Estimates, from a fitted model

For each compound: ML-estimated formation enthalpy per atom [eV/atom]; ML-estimated modulus of compression [GPa]; ML-estimated highest optical mode frequency [cm⁻¹]
Ho2WS6: -1.50 59 435
W0.999Fe0.001: -0.01 314 214
Ga2PtCl8: -1.11 11.6 449